cubic MgSe (No. 225), F on the Se site, in the growth that favours it most by ML-r²SCAN with HSE06 band edges (remark: further charges may be stable) -> defect formation energy with E_F halfway between the VBM and CBM 0.40 eV
CaZn2(AsO4)2 (P21/c), As on Zn's site, in the growth that favours it most by ML-r²SCAN with HSE06 band edges (remark: further charges may be stable) -> defect formation energy with E_F halfway between the VBM and CBM 1.13 eV
Cd3SiO5 (P4/nmm), Li on Cd's site, in the growth that favours it most by ML-r²SCAN with HSE06 band edges (remark: further charges may be stable) -> defect formation energy with E_F halfway between the VBM and CBM 1.46 eV
Pb2Se5 (P1), interstitial Mg by an ML model of the study of a defect (r²SCAN+rVV10, against HSE06's band edges) (remark: further charges may be stable) -> defect formation energy E_f (E_F at midgap, most favorable chemical potentials) 1.11 eV
SrCrO4 (Pbcn), N on O's site, in the growth that favours it most by ML-r²SCAN with HSE06 band edges (remark: further charges may be stable) -> defect formation energy with E_F halfway between the VBM and CBM 3.43 eV
monoclinic HfTiNb₄S₁₈ (No. 6), F on the S site, in the growth that favours it most by ML-r²SCAN with HSE06 band edges (remark: further charges may be stable) -> defect formation energy with E_F halfway between the VBM and CBM 1.00 eV
InPO4 (Cmcm), N on O's site, in the growth that favours it most by ML-r²SCAN with HSE06 band edges (remark: further charges may be stable) -> defect formation energy with E_F halfway between the VBM and CBM 2.45 eV
half-Heusler TbPtSb, C on the Sb site, in the growth that favours it most by ML-r²SCAN with HSE06 band edges (remark: further charges may be stable) -> defect formation energy with E_F halfway between the VBM and CBM 4.64 eV
monoclinic Ag₂HgSnTe₃S (No. 8), As on the Sn site, in the growth that favours it most by ML-r²SCAN+rVV10 with HSE06 band edges (remark: further charges may be stable) -> defect formation energy with E_F halfway between the VBM and CBM 0.79 eV
tetragonal Zr₄O₅N₂ (No. 108), antisite N on the Zr sublattice, in the growth that favours it most by ML-r²SCAN with HSE06 band edges (remark: further charges may be stable) -> defect formation energy with E_F halfway between the VBM and CBM 6.90 eV
orthorhombic Sr₂Al₆O₁₁ (No. 58), Pm on the Sr site, in the growth that favours it most by ML-r²SCAN with HSE06 band edges (remark: further charges may be stable) -> defect formation energy with E_F halfway between the VBM and CBM -0.60 eV
rhombohedral Th₃AsN₃ (No. 160), O on the N site by an ML model of the study of a defect (r²SCAN+rVV10, against HSE06's band edges) (remark: further charges may be stable) -> defect formation energy E_f (E_F at midgap, most favorable chemical potentials) -0.61 eV
tetragonal In₂SnO₅ (No. 141), Sn monovacancy, in the growth that favours it most by ML-r²SCAN with HSE06 band edges (remark: further charges may be stable) -> defect formation energy with E_F halfway between the VBM and CBM 5.66 eV
KBi2AgS4 (Cmc21), Eu on Ag's site, in the growth that favours it most by ML-r²SCAN with HSE06 band edges (remark: further charges may be stable) -> defect formation energy with E_F halfway between the VBM and CBM 0.66 eV
Cs8TeSe3 (P-3), Se on Cs's site, in the growth that favours it most by ML-r²SCAN+rVV10 with HSE06 band edges (remark: further charges may be stable) -> defect formation energy with E_F halfway between the VBM and CBM 1.36 eV
orthorhombic SrZnO₂ (No. 62), N interstitial, in the growth that favours it most by ML-r²SCAN with HSE06 band edges (remark: further charges may be stable) -> defect formation energy with E_F halfway between the VBM and CBM 4.58 eV
orthorhombic SrMo₂O₇ (No. 40), Fe interstitial by an ML model of the study of a defect (r²SCAN, against HSE06's band edges) (remark: further charges may be stable) -> defect formation energy E_f (E_F at midgap, most favorable chemical potentials) -0.16 eV
orthorhombic Li₂SiO₃ (No. 36), O monovacancy, in the growth that favours it most by ML-r²SCAN with HSE06 band edges (remark: further charges may be stable) -> defect formation energy with E_F halfway between the VBM and CBM 1.06 eV
cubic Au₃₂TeS₁₅ (No. 215), Te monovacancy, in the growth that favours it most by ML-r²SCAN with HSE06 band edges (remark: further charges may be stable) -> defect formation energy with E_F halfway between the VBM and CBM 1.46 eV
tetragonal SrCuTeF (No. 129), Nb interstitial, in the growth that favours it most by ML-r²SCAN with HSE06 band edges (remark: further charges may be stable) -> defect formation energy with E_F halfway between the VBM and CBM 4.39 eV
tetragonal HgCd₃S₄ (No. 115), antisite S on the Cd sublattice, in the growth that favours it most by ML-r²SCAN+rVV10 with HSE06 band edges (remark: further charges may be stable) -> defect formation energy with E_F halfway between the VBM and CBM 1.93 eV
cubic Ga₃AlAs₄ (No. 215), H interstitial by an ML model of the study of a defect (r²SCAN+rVV10, against HSE06's band edges) (remark: further charges may be stable) -> defect formation energy E_f (E_F at midgap, most favorable chemical potentials) 2.18 eV
triclinic ZnGa₃ON₃ (No. 1), Cr on the Ga site by an ML model of the study of a defect (r²SCAN, against HSE06's band edges) (remark: further charges may be stable) -> defect formation energy E_f (E_F at midgap, most favorable chemical potentials) 1.05 eV
YMo2SbO9 (C2/c), Mn on Sb's site, in the growth that favours it most by ML-r²SCAN with HSE06 band edges (remark: further charges may be stable) -> defect formation energy with E_F halfway between the VBM and CBM 1.50 eV
LaFeO3 (R-3c), La vacancy, in the growth that favours it most by ML-r²SCAN with HSE06 band edges (remark: further charges may be stable) -> defect formation energy with E_F halfway between the VBM and CBM 0.97 eV
fluorite-type CoF₂, Co monovacancy, in the growth that favours it most by ML-r²SCAN with HSE06 band edges (remark: further charges may be stable) -> defect formation energy with E_F halfway between the VBM and CBM -0.21 eV
tetragonal Ga₂GeSe (No. 122), Al on the Ge site, in the growth that favours it most by ML-r²SCAN with HSE06 band edges (remark: further charges may be stable) -> defect formation energy with E_F halfway between the VBM and CBM 0.62 eV
tetragonal Ag₂MgSiS₄ (No. 121), Mg monovacancy, in the growth that favours it most by ML-r²SCAN+rVV10 with HSE06 band edges (remark: further charges may be stable) -> defect formation energy with E_F halfway between the VBM and CBM 0.36 eV
triclinic C₁₀H₁₁NO₂ (No. 2), P on the H site, in the growth that favours it most by ML-r²SCAN with HSE06 band edges (remark: further charges may be stable) -> defect formation energy with E_F halfway between the VBM and CBM 1.88 eV
Ba2SiB2N2 (F-43m), B on N's site, in the growth that favours it most by ML-r²SCAN with HSE06 band edges (remark: further charges may be stable) -> defect formation energy with E_F halfway between the VBM and CBM 2.54 eV
rhombohedral RbErS₂ (No. 166), F on the S site, in the growth that favours it most by ML-r²SCAN+rVV10 with HSE06 band edges (remark: further charges may be stable) -> defect formation energy with E_F halfway between the VBM and CBM -0.18 eV
orthorhombic CuZn₂AlSe₄ (No. 31), Zn monovacancy, in the growth that favours it most by ML-r²SCAN with HSE06 band edges (remark: further charges may be stable) -> defect formation energy with E_F halfway between the VBM and CBM 0.43 eV